ML-GGA-PBEsol predicts that Au2Cu2Pd3 in No. 12 has a phonon-limited resistivity at 300 K of 4.58 μΩ cm.

ML-HSE gives ZnTl2CsF5 in No. 71 an estimated band gap of 4.69 eV.

ML-r²SCAN predicts that HfPdGe in F-43m has an energy of formation of -0.80 eV/atom.

ML-r2SCAN+rVV10 predicts that Ta2B(101) (CuAl2 structure) covered by Al3Sc(111) (remark: this method failed a lab check) has a work of separation of 3.68 J/m².

ML-r2SCAN+rVV10 gives GaN(10-10) (P63mc)/Ga2O3(01-12) (R-3c), lattice match 3 (remark: this method failed a lab check) a work of separation of 1.94 J/m².

ML-r2SCAN+rVV10 with HSE06 band edges gives R-3c Ga2O3(0001) on P42/mnm TiO2(110) a valence offset (film less substrate) of 0.49 eV.

ML-r²SCAN predicts that HgMoZn6 in No. 139 has an energy of formation of 0.09 eV/atom.

ML-r2SCAN+rVV10 predicts that Hf-terminated SrHfO3(101) (orthorhombic perovskite structure) covered by RuAl(110) (remark: this method failed a lab check) has a work of separation of 1.62 J/m².

ML-r²SCAN predicts that Rh2Ru in No. 164 has a plasma frequency of 8.68 eV.

an ML model of the study of a defect (r2SCAN, against HSE06's band edges) predicts that a H interstitial (H_i) in Ca3SrO4 in No. 221 (remark: further charges may be stable) has a defect's formation energy in mid-gap, under the growth that favours it of 1.45 eV.

ML-r2SCAN+rVV10 gives KZnF3(110) (Pm-3m)/Ga2O3(100) (C2/m) (remark: this method failed a lab check) a work of separation of 0.62 J/m².

ML-r2SCAN+rVV10 predicts that Re(0001) (P63/mmc)/Sr3V2O8(0001) (R-3m) (remark: this method failed a lab check) has a work of separation of 0.90 J/m².